Calculated results with some random noise added

ferroelectric orthorhombic hafnium(IV) oxide, $\mathrm{Ta_{Hf}}$-$\mathrm{La_{Hf}}$ pair by approximate HSE (remark: some electrons of La_Hf–Ta_Hf(-4) may be the host's own; La_Hf–Ta_Hf(-4) may not be converged) → (3-/4-) defect level above the top of the valence band 5.57 eV